Estimates for ideal, clean interfaces

Task: estimate the estimated r²SCAN+rVV10 result for Fm-3m Al(111) on P4/nmm BiOBr(001) (remark: this method failed a lab check: work of separation).
Answer: work of separation 0.3 J/m²

Task: estimate the estimated r²SCAN+rVV10 result for tetragonal ZrS(001) on top of orthorhombic FeP₂(101) (remark: this method failed a lab check: work of separation).
Answer: work of separation 1.58 J/m²

Task: estimate the estimated r²SCAN+rVV10 result for Pb(001) deposited on Ta₃N₅(110) (remark: this method failed its lab check).
Answer: work of separation 0.65 J/m²

Q: What does estimated r²SCAN+rVV10 give for tetragonal FeNi(100) on top of monoclinic AlNbO₄(001) (remark: this method failed a lab check: work of separation)?
A: The work of separation is 0.97 J/m².

Q: What does estimated r²SCAN+rVV10 give for Pm-3m CoAl(110) on Pbca ZnAs(001) (remark: this method failed a lab check: work of separation)?
A: The work of separation is 1.91 J/m².

Q: What does estimated r²SCAN+rVV10 give for orthorhombic VB(010) on top of orthorhombic ScGe₂(010)?
A: The work of separation is 4.12 J/m².

Task: estimate the estimated r²SCAN+rVV10 result for Na(110) on IrSi(011) (MnP structure) (remark: this method has passed no lab check, and failed one on pairs that react).
Answer: work of separation 1.64 J/m²

Task: estimate the estimated r²SCAN+rVV10 result for trigonal SrMg₂Bi₂(101̄1) on top of orthorhombic LaGaO₃(100).
Answer: work of separation 1.27 J/m²